ML-r2SCAN predicts that Ca2Co8Pd6Rh in P-62m has a ρ(300 K) of 14.4 μΩ·cm.
ML-r2SCAN gives Ba4Be4Si3Sn in Pmmm a ρ(300 K) of 80 μΩ·cm.
ML-r2SCAN gives ordered Hf1.5Ti1.5Ni7Ge4C3 in R-3m a ρ(300 K) of 63 μΩ·cm.
ML-r2SCAN predicts that B14 Co1 Ni40 Ta7 in Fm-3m has a ρ(300 K) of 51 μΩ·cm.
ML-r2SCAN gives BaY2Mg2C3 in P4mm a ρ(300 K) of 41.0 μΩ·cm.
ML-r2SCAN predicts that Au2 In1 Tb2 in P4/mbm has a ρ(300 K) of 48 μΩ·cm.
ML-r2SCAN gives Ge2 Li4 Th1 in P42/mnm a ρ(300 K) of 81 μΩ·cm.
ML-r2SCAN gives Ag15 Cu2 Y2 in R-3m a ρ(300 K) of 14.0 μΩ·cm.
ML-r2SCAN gives Y12Co3Pt6Rh3W2 in Pm a ρ(300 K) of 65 μΩ·cm.
ML-PBEsol predicts that As1 Bi1 Ti2 in P63/mmc has a ρ(300 K) of 41.8 μΩ·cm.
ML-r2SCAN gives Hf3 Ni3 O11 Sc6 in P4mm a ρ(300 K) of 31.9 μΩ·cm.
ML-r2SCAN gives SrCuSi in P63/mmc a ρ(300 K) of 23.0 μΩ·cm.
ML-r2SCAN predicts that Mo2 Rh1 Tc4 W3 in Cm has a ρ(300 K) of 21.7 μΩ·cm.
ML-r2SCAN gives Eu2 Na1 O11 Re2 Tc1 in P21/m a ρ(300 K) of 99 μΩ·cm.
ML-r2SCAN gives Al6C3BrCl2 in F222 a ρ(300 K) of 47 μΩ·cm.
ML-r2SCAN gives B2 Pd5 Sc2 Si1 in P4/mbm a ρ(300 K) of 44.1 μΩ·cm.
ML-r2SCAN gives Al9 Ni2 Sr1 in R3m a ρ(300 K) of 25.7 μΩ·cm.
ML-PBEsol predicts that Mg5 Pb1 Pd15 Sn3 Te2 in Pm has a ρ(300 K) of 28.6 μΩ·cm.
ML-r2SCAN predicts that Li2 Pt2 Th1 in R-3m has a ρ(300 K) of 19.9 μΩ·cm.
ML-PBEsol gives ordered NiSn0.25Si0.75 in Im-3m a ρ(300 K) of 15.7 μΩ·cm.
ML-PBEsol+SOC gives Ca2 Ga2 Ir1 in C2/m a ρ(300 K) of 53 μΩ·cm.
ML-PBEsol+SOC gives Ba1 N1 Sn1 in P4/nmm a ρ(300 K) of 34.8 μΩ·cm.
ML-r2SCAN gives Ge3 Mn5 Ni2 Ti30 in Cm a ρ(300 K) of 232 μΩ·cm.
ML-PBEsol gives YB2 (yttrium diboride) in P6/mmm a ρ(300 K) of 12.9 μΩ·cm.